Estimates, from a fitted model

# ML-estimated formation enthalpy [eV/atom]
ThTa2S7 is -1.42
K2BiPuBr6 is -1.65
UH2C5S6N2 is -0.13
Cs6Na3Ce4Pu3Br28 is -2.12
ThV2 is 0.01
Pa2Ni is -0.22
U4Ir5 is -0.64
LiTh (Fd-3m, No. 227) is 0.01